These calculated values have been blurred a little, so none is exact.

When substitutional Ga on Ge or Si sites at the Ge/Si(110) interface (1.59×10¹⁴ atoms/cm²) is treated with approximate DFT-HSE06, the solute segregation energy ΔE_seg referenced to a bulk-like site in Si is -0.53 eV.
For substitutional In on Ge or Si sites at the Ge/Si(111) interface (1.95×10¹⁴ atoms/cm²), the solute segregation energy ΔE_seg referenced to a bulk-like site in Ge at the approximate DFT-HSE06 level of theory is 0.01 eV.
The segregation energy from bulk InP that approximate DFT-HSE06 assigns to S in place of As or P at the interface of In0.5Ga0.5As on InP(001) (1.43×10¹⁴ per cm²) is about 0.0 eV.
Approximate DFT-r2SCAN segregation energy from bulk GaSb for substitutional Sc on the Ga site at the InAs/GaSb(001) interface (1.33×10¹⁴ atoms/cm²): about -0.05 eV.
